| compound | functional | remark | work of separation (WoS) [J/m2] |
|---|---|---|---|
| yttrium oxyfluoride (0001) on a strontium telluride (100) substrate | ML-r2SCAN+rVV10 | this method failed a lab check | 0.4 |
| Pm-3m LaMg(111) on Cmcm InI(001), fit 3 | ML-r2SCAN+rVV10 | this method failed a lab check | 1.5 |
| Fm-3m K2S(111) on P21 Te2O5(001), fit 3 | ML-r2SCAN+rVV10 | this method failed a lab check | 0.6 |
| zinc telluride (110) on a selenium(10-10) substrate | ML-r2SCAN+rVV10 | this method failed a lab check | 0.2 |
| Co₂FeGa(110) on an Ag₂SiS₃(001) substrate | ML-r2SCAN+rVV10 | this method failed a lab check | 1.4 |
| platinum(111) on a platinum silicide (101) substrate, lattice match 3 | ML-r2SCAN+rVV10 | this method failed a lab check | 3.8 |
| scandium trialuminide (100) on a Ga₂AsP(100) [zincblende (110)] substrate | ML-r2SCAN+rVV10 | this method failed a lab check | 1.5 |
| Fm-3m K2Pt(111) on R-3m LiRhO2(10-14) | ML-r2SCAN+rVV10 | this method failed a lab check | 0.9 |
| Ba₂ZnO₃(001) on an InGaAs₂(100) [zincblende (110)] substrate, lattice match 4 | ML-r2SCAN+rVV10 | this method failed a lab check | 1.0 |
| indium monoselenide (0001) (P6₃/mmc) on a calcium fluoride (111) substrate | ML-r2SCAN+rVV10 | this method failed a lab check | 0.2 |
| Immm Nb3B4(001) on I4/mmm Sr4As2O(001) | ML-r2SCAN+rVV10 | this method failed a lab check | 1.4 |
| P213 PtAl(111) on P-3m1 TiTe2(0001) | ML-r2SCAN+rVV10 | this method failed a lab check | 1.2 |
| Ca₃SiO(100) on a copper(111) substrate, lattice match 2 | ML-r2SCAN+rVV10 | this method failed a lab check | 1.5 |
| beryllium diphosphide (110) on a nickel oxide (100) substrate | ML-r2SCAN+rVV10 | this method failed a lab check | 1.1 |
| thallium indium disulfide (0001) on a LaOS(201) substrate | ML-r2SCAN+rVV10 | this method failed a lab check | 0.4 |
| nickel monosilicide (001) on a ScPdSb(100) substrate | ML-r2SCAN+rVV10 | this method failed a lab check | 2.1 |